Estimated by a model fitted to DFT

1. hexagonal La2O3, Zr_La-N_i pair: estimated HSE06 (remark: shallow levels aren't counted) E(-1/-2) − E_VBM 4.88 eV
2. GaAs, interstitially diffusing Ba carrying total charge +2, zinc-blende: surrogate HSE06 activation energy for migration 1.34 eV
3. β-Ga2O3, single N atom replacing O immediately neighbouring Sr substituting for Ga: ML-estimated HSE06 energy gain upon N_O(+4) + Sr_Ga(-1) → N_O–Sr_Ga(+3) 1.8 eV
4. quartz (SiO2) (space group P3221), Be_Si substitutional defect and one N atom in place of a host O atom side by side: ML-predicted HSE06 (remark: shallow levels aren't counted) position of the 0/-1 level above the VBM 3.15 eV
5. CaF2 (space group Fm-3m), Lu_Ca-Se_F complex: ML-HSE06 energy lowering upon pairing, Lu_Ca(+1) + Se_F(+2) → Lu_Ca–Se_F(+3) -0.73 eV
6. theta-Al2O3, first-neighbour pair formed by Sr occupying one Al site and Sc on the Al sublattice: ML-estimated HSE06 (remark: shallow levels aren't counted) location of ε(+2/+1) above the valence band edge 0.02 eV
7. YOF (space group R-3m), Sb interstitial in charge state -1, rhombohedral: estimated r2SCAN kinetic barrier to long-range diffusion 1.22 eV
8. 3C-SiC, complex of Cl on the C site and P on the Si site: ML-HSE06 (remark: shallow levels aren't counted) depth of the +1/0 level below the CBM 0.09 eV
9. Si2N2O (space group Cmc21), nearest-neighbor pair of a C interstitial and Zn on the Si site: ML-estimated HSE06 binding energy (positive if they attract) (Zn_Si(-1) + C_i(+1) → Zn_Si–C_i(0)) 2.88 eV
10. zinc-blende ZnS, Si on the S sublattice as a nearest neighbour of Al on the Zn sublattice: estimated HSE06 (remark: shallow levels aren't counted) transition level above valence band (+1/0) 0.98 eV
11. Hf0.5Zr0.5O2 in hafnia's polar orthorhombic form, with Hf and Zr in alternate (001) planes, complex of substitutional Ga on the Hf sublattice and an extra, interstitial Cu atom: ML-HSE06 complex binding energy with E_F at mid-gap 0.72 eV
12. wurtzite GaN (space group P63mc), 1NN complex of a single C atom replacing Ga with Ga at an interstitial site: ML-predicted HSE06 (remark: shallow levels aren't counted) (+4/+2) level measured from the valence band maximum 0.95 eV